Values estimated by a neural network for known or invented materials (not first-principles results):

## La4ScB6Pt6C5 (space group P4/mmm)
ML-DFT-PBEsol results
formation energy: -0.70 eV/atom